Properties predicted by machine learning for real and hypothetical materials (not calculations)

ML-r2SCAN run on ScSiO2V (C2/m) finished: shear modulus of elasticity = 80 GPa
ML-r2SCAN run on Na3MgAgGeO6 (No. 33) finished: shear modulus of elasticity = 28.9 GPa
ML-r2SCAN run on LiAl(CN2)2 (No. 134) finished: shear modulus of elasticity = 30.9 GPa
ML-r2SCAN+U run on Ba7SrMn4Ge8O28 (No. 113) finished: shear modulus of elasticity = 32.0 GPa
ML-r2SCAN run on Ba2B2Ir3Os2W3 (No. 139) finished: shear modulus of elasticity = 58 GPa
ML-r2SCAN run on double perovskite NaLaMgTeO6 finished: shear modulus of elasticity = 70 GPa
ML-r2SCAN+rVV10 run on KRhCl3 (P63/mmc) finished: shear modulus of elasticity = 9.1 GPa
ML-r2SCAN run on RbNaYSi2N7 (No. 44) finished: shear modulus of elasticity = 53 GPa
ML-r2SCAN+rVV10 run on BaIr2Ga2 (No. 154) finished: shear modulus of elasticity = 39.2 GPa
ML-r2SCAN run on FeCu2Be (No. 225) finished: shear modulus of elasticity = 56 GPa
ML-r2SCAN+rVV10 run on BiIn2AlNi2 (No. 6) finished: shear modulus of elasticity = 40.3 GPa
ML-r2SCAN run on LiV3O2N2 (No. 11) finished: shear modulus of elasticity = 128 GPa